Estimates from a network trained on simulations for real and hypothetical materials (not calculations).

vanadium indium tungsten oxide VIn11W12O48 [Cmmm]
functional: ML-r2SCAN+U
largest atomic moment: 1.52 μB

lithium manganese ruthenium oxide Li2MnRuO6 [Pnma]
functional: ML-r2SCAN+U
largest atomic moment: 2.38 μB

NiGeBr6 [P-31c]
functional: ML-r2SCAN+U+rVV10
largest atomic moment: 1.67 μB

PtCu2Y2Ca2BaO10 [Cm]
functional: ML-r2SCAN+U
largest atomic moment: 0.67 μB

yttrium manganese oxide Y2MnO4 [P21/c]
functional: ML-r2SCAN+U
largest atomic moment: 4.0 μB

Zn-Ga-Ru-W compound ZnGa8RuW4 [I4/mmm]
functional: ML-r²SCAN
largest atomic moment: 0.44 μB

manganese zirconium oxide MnZr2O6 [P422]
functional: ML-r²SCAN
largest atomic moment: 2.49 μB

lutetium cobalt oxide Lu2CoO4 [Cccm]
functional: ML-r2SCAN+U
largest atomic moment: 2.52 μB